Crystal  Space group  Case  Functional  Work function [eV]
Ti3V4C7  R3  (2-1-13) surface  ML-r2SCAN  4.1
NbInAg  #187  (11-22)-oriented surface  ML-r2SCAN  4.3
Sc3Nb  #34  (103)-oriented surface  ML-r²SCAN+rVV10  3.4
Pd5As3  #178  (11-20)-oriented surface  ML-r²SCAN+rVV10  4.9